Surrogate-model predictions

We ran estimated r2SCAN+rVV10 on Fddd TiSi2(001) on P63/mmc MoTe2(0001) (remark: this method failed a lab check: work of separation) and found that its W_sep is 0.68 J/m^2. When P4/mmm MnPt(101)/Pm-3m TaIr3(111) is calculated with estimated r2SCAN+rVV10, the W_sep is 4.84 J/m^2. We ran estimated r2SCAN+rVV10 on Pnma Ni2Si(001)/P6322 Ni3N(11-21) and found that its W_sep is 3.93 J/m^2. When Pm-3m TmAu(111)/Fm-3m VN(100) is calculated with estimated r2SCAN+rVV10, the W_sep is 2 J/m^2.